Surrogate-model predictions

crystal, method, remark, work of separation W_sep [J m-2]
Fm-3m K2SnCl6(110) on Fm-3m CdF2(111), ML-r2SCAN+rVV10, -, 0.3
Ce (001) coating on B-ended Ta2B (001), ML-r2SCAN+rVV10, "this method has passed no lab check, and failed one on pairs that react", 3.48
Rh2P (100) [Fm-3m]/Si3Ge (110) [P-4m2] [diamond structure (100)] interface, ML-r2SCAN+rVV10, this method failed a lab check: work of separation, 4.31
Cmcm Hf3AlN(001) on I-4 ZnIn2Se4(100), ML-r2SCAN+rVV10, this method failed a lab check: work of separation, 2.07
SmRh (110) [Pm-3m]/MnBi (10-10) [P63/mmc] interface, ML-r2SCAN+rVV10, -, 1.87
Nb3Sn (100) [Pm-3n]/HfTe5 (010) [Cmcm] interface, ML-r2SCAN+rVV10, -, 1.79
YZn (100) [Pm-3m]/KI (100) [Fm-3m] interface, ML-r2SCAN+rVV10, this method failed a lab check: work of separation, 0.37
TiN (001) coating on Pd2Si (0001), ML-r2SCAN+rVV10, "this method has passed no lab check, and failed one on pairs that react", 1.98
Hf5Te4 (110) [I4/m]/NbTe2 (10-1) [C2/m] interface, ML-r2SCAN+rVV10, -, 0.81
Fd-3m LaNi2(100) on Fd-3m HfW2(100), ML-r2SCAN+rVV10, -, 4.53
Ba (110) coating on V2C (111), ML-r2SCAN+rVV10, "this method has passed no lab check, and failed one on pairs that react", 1.85
MoP (10-10) [P-6m2]/V3S (100) [I-42m] interface, ML-r2SCAN+rVV10, -, 3.6
Ag (111) [Fm-3m]/HoHg (111) [Pm-3m] interface, ML-r2SCAN+rVV10, -, 2
HfH2 (101) [I4/mmm]/BiOI (001) [P4/nmm] interface, ML-r2SCAN+rVV10, this method failed a lab check: work of separation, 0.44
CuGaS2 (110) [I-42d]/SiC2N4 (110) [Pn-3m] interface, ML-r2SCAN+rVV10, -, 0.3
Co2MnSi (110) [Fm-3m]/BaZrO3 (100) [Pm-3m] interface, ML-r2SCAN+rVV10, this method failed a lab check: work of separation, 1.14
Fm-3m Co(111) on P63/mmc Ti2AlC(0001), ML-r2SCAN+rVV10, -, 4.83
P63/m Nb3Se4(10-10) on P63/mmc MnBi(10-10), ML-r2SCAN+rVV10, -, 0.91
ScPt3 (100) [Pm-3m]/Zr (10-11) [P63/mmc] interface, ML-r2SCAN+rVV10, -, 5.38
P-6m2 WC(10-10) on P4/nmm BaZrN2(001), ML-r2SCAN+rVV10, this method failed a lab check: work of separation, 1.35
Co2MnGe (110) [Fm-3m]/Sr2TiO4 (001) [I4/mmm] interface, ML-r2SCAN+rVV10, this method failed a lab check: work of separation, 1.3
WC (10-10) [P-6m2]/CoAl2O4 (100) [Fd-3m] interface, ML-r2SCAN+rVV10, this method failed a lab check: work of separation, 1.7
Ta5N6 (0001) [P63/mcm]/Cu3Ge (100) [Pmmn] interface, ML-r2SCAN+rVV10, -, 2.49
Ni3Ge (100) [Pm-3m]/Lu (10-10) [P63/mmc] interface, ML-r2SCAN+rVV10, -, 4.56